interface of β-In0.25Al0.75GaO3 with β-Ga1.5Al0.5O3, coherently strained to (−201)-oriented β-Al1.5In0.5O3 | an ML model of a dielectric-dependent hybrid + spin-orbit coupling (remark: this method failed a lab check) | electron barrier from the first layer into the second -0.21 eV
interface of In0.875Al0.125As0.4375Sb0.5625 with GaSb, coherently strained to (001)-oriented GaSb | ML-HSE06 + spin-orbit coupling (remark: this method failed a lab check) | electron barrier from the first layer into the second 0.43 eV
orthorhombic Sn12Ni34N11 (space group Cmmm, orthorhombic), (010) slab | ML-RPBE | adsorption energy of N by RPBE 1.21 eV
CsPt4Al4 (space group I422) | ML-r2SCAN | plasma frequency 3.75 eV
hexagonal MgRbBr3 (space group P6_3/mmc, hexagonal) | ML-HSE06 | estimated band gap 5.18 eV
ZnNi3S4 (space group R-3m), neutral S vacancy, S-rich | ML-r2SCAN+rVV10 | formation energy 2.10 eV
triclinic C7H5N3S6 (space group P-1, triclinic) | ML-r2SCAN+rVV10 | formation energy 0.15 eV per atom
orthorhombic GeAsSe (space group Pnna, orthorhombic), missing As atom (VAs) | ML-HSE06 (remark: further charges may be stable) | transition level above valence band (0/-1) 1.01 eV
GdVO4 (space group Pnna) | ML-r2SCAN | electronic permittivity by r2SCAN 4.61
trigonal V2RaF6 (space group P-31m, trigonal) | ML-r2SCAN+U | bulk modulus 60 GPa
Ir (111) on top of Li2O (111) | ML-r2SCAN+rVV10 with HSE06 band edges | electron barrier 5.47 eV
GaSb/In0.25Ga0.75As0.1875Sb0.8125 on Hg0.3125Cd0.6875S(110) | ML-HSE06 + spin-orbit coupling (remark: this method failed a lab check) | hole barrier from the first layer into the second 0.05 eV
orthorhombic Y4ReGe5 (space group Cmcm, orthorhombic) | ML-r2SCAN | estimated band gap 0.00 eV
tetragonal Mo5Ta7 (space group P4/mmm, tetragonal) | ML-r2SCAN | shear modulus 65 GPa
ZrZn/SiGe (001) interface | ML-r2SCAN | interface energy -0.04 J/m²
triclinic Zn2AlMg6La6 (space group P1, triclinic) | ML-r2SCAN | plasma frequency 1.83 eV
FeCu3Ge3O10 (space group Cm) | ML-r2SCAN+U | shear modulus 40.3 GPa
ZrSiSe/single-layer GaSe | ML-r2SCAN+rVV10 with HSE06 band edges (remark: this method failed a lab check) | electron barrier 1.60 eV
rhombohedral Al2NaCsBr8 (space group R-3, rhombohedral) | ML-HSE06 | estimated band gap 5.72 eV
tetragonal Pt36In7CdMn4 (space group P4/mmm, tetragonal) | ML-r2SCAN | plasma frequency 4.11 eV
orthorhombic W2Ti3TaRbO7 (space group Immm, orthorhombic), (001) slab | ML-r2SCAN | work function 1.58 eV
MgPd2Nb (space group I4/mmm), (107) surface | ML-r2SCAN | surface energy 1.68 J/m²
rhombohedral NbLaBa2O6 (space group R-3, rhombohedral), (01-12) slab | ML-r2SCAN | ionization potential 4.32 eV
triclinic CrSr2BaF8 (space group P-1, triclinic), (001) slab | ML-r2SCAN+U | surface energy 0.41 J/m²